| compound | method | remark | n-SBH [eV] |
|---|---|---|---|
| platinum ditelluride monolayer in contact with zirconium ditelluride | ML-r2SCAN+rVV10 with HSE06 band edges | this method failed a lab check | 0.88 |